Estimates for ideal, clean interfaces

* neodymium monoselenide (100) on a Mo3Ga(110) substrate: ML-estimated r²SCAN+rVV10 work of separation 2.5 J/m²
* NbPd3(112) on a Pm(0001) substrate: ML-estimated r²SCAN+rVV10 work of separation 3.4 J/m²
* niobium(110) on a HoHg(110) substrate: ML-estimated r²SCAN+rVV10 work of separation 3 J/m²
* tetragonal zirconia(101) on a silver thiophosphate (100) substrate: ML-estimated r²SCAN+rVV10 work of separation 0.7 J/m²
* Pnnm RuAs2(010) on P42/mnm GeO2(101): ML-estimated r²SCAN+rVV10 work of separation 0.7 J/m²
* tantalum(110) on a HfPdSn(100) substrate: ML-estimated r²SCAN+rVV10 (remark: this method failed a lab check: work of separation) work of separation 3.1 J/m²
* zinc(0001)/Ga-terminated Ti2GaC(0001) interface: ML-estimated r²SCAN+rVV10 (remark: this method has passed no lab check, and failed one on pairs that react) work of separation 1.7 J/m²
* calcium peroxide (001) on a magnesium antimonate (100) substrate: ML-estimated r²SCAN+rVV10 work of separation 0.6 J/m²
* SrMg2Bi2(0001) on a RbO(013) substrate: ML-estimated r²SCAN+rVV10 work of separation 0.5 J/m²
* sodium bromide (110) on a Sr2In2O5(100) substrate: ML-estimated r²SCAN+rVV10 work of separation 0.7 J/m²
* Cd(0001) on SiO2(110) (rutile structure): ML-estimated r²SCAN+rVV10 (remark: this method failed a lab check: a work of adhesion's change between two substrates) work of separation 0.5 J/m²
* AlInAs2(001) [zincblende (100)] on an aluminum arsenide (110) substrate: ML-estimated r²SCAN+rVV10 work of separation 0.8 J/m²
* indium(101) on a Mo3B2(100) substrate: ML-estimated r²SCAN+rVV10 work of separation 3 J/m²
* Fd-3m YNi2(100) on Pm-3n Mo3Ge(111): ML-estimated r²SCAN+rVV10 work of separation 3.7 J/m²
* lutetium orthovanadate (110) on a terbium phosphate (110) substrate: ML-estimated r²SCAN+rVV10 work of separation 1.5 J/m²
* SrAg5(10-10) on a thorium mononitride (100) substrate: ML-estimated r²SCAN+rVV10 work of separation 1.9 J/m²